Estimates, from a fitted model

Columns: ML-estimated linear coefficient of thermal expansion [ppm/K]; ML-estimated bulk modulus K [GPa]; ML-estimated thermal conductivity [W m⁻¹ K⁻¹]; ML-estimated shear modulus [GPa]
Fe0.44Co0.56 is 9.0 182 120 83
FeTeAs is 10.8 101 6.9 92
Mg0.15Ca0.85F2 is 17.4 82 4.4 37.0
TbSClO4 is 13.2 52 2.8 25.5
Hf15Ag3H10CN19 is 8.0 172 8 92
Eu24Si136 is 8.5 89 8 51
Tb3Y2BWO12 is 7.5 145 1.6 65
Rb3LiW2O8 is 31.2 26.3 1.2 12.3